| Crystal | Space group | Case | Functional | Remark | Result |
|---|---|---|---|---|---|
| Ge1 S1 Se1 | #14 | N$_{Se}$ defect | ML-r2SCAN+rVV10 with HSE06 band edges | further charges may be stable | (0/-) charge transition level above the VBM 1.00 eV |
| Pmc2$_1$ ScAlN$_2$(010) [wurtzite (10-10)] deposited on P4$_2$/mnm TiO$_2$(110) | - | - | ML-r2SCAN+rVV10 with HSE06 band edges | - | valence band offset E$_v$(ScAlN$_2$) − E$_v$(TiO$_2$) 1.54 eV |
| Si$_{0.6}$La$_{0.4}$O$_{1.8}$/Ga$_2$AsSb | - | - | ML-r2SCAN with hybrid band edges | a learned potential made the glass; this method failed a lab check | conduction band discontinuity (Si$_{0.6}$La$_{0.4}$O$_{1.8}$ relative to Ga$_2$AsSb) 3.42 eV |
| La8Ga2Ru2Au | P63mc | - | ML-r2SCAN | - | bulk modulus 48.5 GPa |
| Al4 B3 Nb3 O15 | #15 | - | ML-r2SCAN, quasi-harmonic to first order | - | r²SCAN orientation-averaged coefficient of linear thermal expansion at 300 K 3.7 ×10⁻⁶ K⁻¹ |
| monolayer WS$_2$/Td-MoTe$_2$ | - | - | ML-r2SCAN+rVV10 with HSE06 band edges | this method failed a lab check | E$_c$ − E$_F$ at the interface 0.95 eV |
| NiTi2Nb2N3 | Cmcm | - | ML-r2SCAN | - | estimated E$_{gap}$ 0.00 eV |
| Ibam Ba$_2$ZnBi$_2$(010) deposited on Fm$\bar{3}$m ZrO$_2$(110) | - | - | ML-r2SCAN+rVV10 with HSE06 band edges | - | valence band offset E$_v$(Ba$_2$ZnBi$_2$) − E$_v$(ZrO$_2$) 4.15 eV |